Estimates, from a fitted model

ML-estimated Debye θ [K]:
LaPdGe₃ is 278
Cd0.54Ta0.46 is 259
CuInTm is 265
TaTiMnN₃ is 553
MgInGaTe₄ is 183
DyCd₃ is 213
Ta₃Si is 283
Ca₂NiGe₃ is 321
HfYbSi is 251
IrAsSi is 383
SrCd₂SnO₂Se₂ is 207
HfVFe is 303
P6₃/mcm Na₀.₈₈Nb₃O₁.₆₅B₂.₃₅ is 533
NaAs₂ is 223
Ga₂Se₁.₅₆Te₁.₄₄ is 214
Ag₅Te₃ is 153
Zr5Ge2.75Ru0.25 is 350
CoSbTe2O6 is 284
LaRh₄Sb₁₂ is 263
Sr₃GaSn₂Pt is 224
BaFe4Ni12 is 364
SmCuGe is 310
Ir₀.₉₇Rh₀.₀₃ is 412
Re₀.₉₇Mo₀.₀₃ is 405